Surrogate-model predictions

| crystal | theory | remark | work of separation [J/m²] |
|---|---|---|---|
| orthorhombic PdSi (101)/cubic CoSi2 (111) interface | estimated r²SCAN+rVV10 | - | 2.28 |
| Im-3m Ta(100) on P63/mmc Zr3Al3C5(0001) | estimated r²SCAN+rVV10 | - | 3.15 |
| Ru (0001) on tugarinovite-type WO2 (111) | estimated r²SCAN+rVV10 | this method has passed no lab check, and failed one on pairs that react | 2.82 |
| P63/mmc Ti(10-11) on P21212 Pd7Se4(100) | estimated r²SCAN+rVV10 | - | 4.23 |
| P63/mmc Re(0001) on P6/mmm TiB2(0001) | estimated r²SCAN+rVV10 | - | 5.9 |
| fcc Cu (100)/cubic SrMg (111) interface | estimated r²SCAN+rVV10 | - | 2.11 |
| trigonal ZrTe2 (0001)/face-centered cubic Pd (111) interface | estimated r²SCAN+rVV10 | - | 1.51 |
| Pm-3m TiRe(100) on P6/mmm YCu5(10-10) | estimated r²SCAN+rVV10 | - | 3.98 |
| Sr(001) on TiAl-ended Ti3AlC(001) (antiperovskite structure) | estimated r²SCAN+rVV10 | this method has passed no lab check, and failed one on pairs that react | 1.32 |
| orthorhombic Hf3AlN (021)/CaFe2O4-type SrY2O4 (001) interface | estimated r²SCAN+rVV10 | this method failed a lab check: work of separation | 2.13 |
| CaF2-type NiSi2 (110)/monoclinic InTaO4 (110) interface | estimated r²SCAN+rVV10 | this method failed a lab check: work of separation | 1.37 |
| tetragonal Th2N2Te (102)/mullite-type Bi2Al4O9 (001) interface | estimated r²SCAN+rVV10 | - | 0.92 |
| Pnma PrScO3(001) on Fm-3m CaO(100) | estimated r²SCAN+rVV10 | - | 0.84 |
| orthorhombic BiInO3 (110)/cubic CoAl2O4 (100) interface | estimated r²SCAN+rVV10 | - | 1.42 |
| orthorhombic BeSiN2 (100)/wolframite-type ZnWO4 (110) interface | estimated r²SCAN+rVV10 | - | 1.95 |
| hexagonal TiSe (10-10)/monoclinic HfO2 (10-1) interface | estimated r²SCAN+rVV10 | this method failed a lab check: work of separation | 1.25 |